Estimates for ideal, clean interfaces

PtAl(110) deposited on Ba₃MgNb₂O₉(112̄0) by estimated r²SCAN+rVV10 (remark: this method failed a lab check: work of separation) -> interfacial work of separation 1.56 J m⁻²
Mo₃Ga(110) deposited on NiAl(110) by estimated r²SCAN+rVV10 -> interfacial work of separation 4.29 J m⁻²
Cu₂HgSiTe₄(001) deposited on TiO₂(100) [P4₂/mnm] by estimated r²SCAN+rVV10 -> interfacial work of separation 0.36 J m⁻²
AlB2-type YSi₂(101̄1) deposited on Ge₂Sb₂Te₅(0001) by estimated r²SCAN+rVV10 (remark: this method failed a lab check: work of separation) -> interfacial work of separation 0.53 J m⁻²
Cr₃Si(110) deposited on RuAl₂(111) by estimated r²SCAN+rVV10 (remark: this method failed a lab check: work of separation) -> interfacial work of separation 4.42 J m⁻²
InTe(111) deposited on CaWO₄(112) by estimated r²SCAN+rVV10 (remark: this method failed a lab check: work of separation) -> interfacial work of separation 0.45 J m⁻²
rhombohedral Al₂O₃(0001) deposited on Ba₂NF(011̄2) by estimated r²SCAN+rVV10 -> interfacial work of separation 1.73 J m⁻²
Nb₃Si(100) deposited on NdSb(100) by estimated r²SCAN+rVV10 -> interfacial work of separation 2.05 J m⁻²